# Estimates from a network trained on simulations

[ML-r2SCAN+rVV10] SrLaAgSe3(100) (space group P21/m, no. 11): γ_surf = 0.68 J/m^2
[ML-DFT (r2SCAN)] Y2Zr2O7 (space group Cm), (111) surface: γ_surf = 1.00 J/m^2